Surrogate-model predictions

According to ML-predicted r2SCAN+rVV10, the Ni$_3$Se$_2$(10$\bar{1}$1)/Nb$_2$C(201) interface has a work of separation of 2.85 J/m². At the ML-predicted r2SCAN+rVV10 level, P63/mmc Tm(0001) on I4/mcm CoSn2(100) shows a work of separation of 2.92 J/m². At the ML-predicted r2SCAN+rVV10 level, I41/amd Sn(100) on R-3m CuRhO2(10-11) (remark: this method failed a lab check: work of separation) shows a work of separation of 2.08 J/m². At the ML-predicted r2SCAN+rVV10 level, the TmTl(111)/Mo(110) interface shows a work of separation of 2.96 J/m². At the ML-predicted r2SCAN+rVV10 level, Fm-3m Pd(110) on P-6m2 WN(10-12) shows a work of separation of 4.71 J/m². At the ML-predicted r2SCAN+rVV10 level, the ZrB$_{12}$(100)/AlGa$_3$N$_4$(010) [wurtzite (11-20)] interface (remark: this method failed a lab check: work of separation) shows a work of separation of 3.29 J/m². According to ML-predicted r2SCAN+rVV10, the Cu$_6$Sn$_5$(100)/LiPd(0001) interface has a work of separation of 2.34 J/m². According to ML-predicted r2SCAN+rVV10, the YGa$_2$(10$\bar{1}$1)/LaTaO$_4$(100) interface (remark: this method failed a lab check: work of separation) has a work of separation of 1.26 J/m². At the ML-predicted r2SCAN+rVV10 level, P63/mmc Hf2S(0001) on P-3m1 SrZn2P2(0001) (remark: this method failed a lab check: work of separation) shows a work of separation of 2.59 J/m². According to ML-predicted r2SCAN+rVV10, P63/mmc Re(0001) on R-3m RbNdO2(0001) (remark: this method failed a lab check: work of separation) has a work of separation of 0.53 J/m². At the ML-predicted r2SCAN+rVV10 level, the cubic La(111)/Bi$_2$Te$_2$Se(0001) interface (remark: this method failed a lab check: work of separation) shows a work of separation of 1.75 J/m². At the ML-predicted r2SCAN+rVV10 level, I4/mmm Pt2Si(100) on Fdd2 Ba3P4(110) (remark: this method failed a lab check: work of separation) shows a work of separation of 1.7 J/m². At the ML-predicted r2SCAN+rVV10 level, the Ag$_2$F(10$\bar{1}$0)/YPt$_3$(100) interface shows a work of separation of 2.78 J/m². According to ML-predicted r2SCAN+rVV10, the Lu$_2$Ti$_2$O$_7$(110)/cubic PbTiO$_3$(110) interface has a work of separation of 1.24 J/m². At the ML-predicted r2SCAN+rVV10 level, the Cu$_3$Au(110)/Ru(10$\bar{1}$1) interface shows a work of separation of 3.86 J/m². According to ML-predicted r2SCAN+rVV10, P-62m TaN(11-20) on P42/mnm MnO2(100) (remark: this method failed a lab check: work of separation) has a work of separation of 2.3 J/m².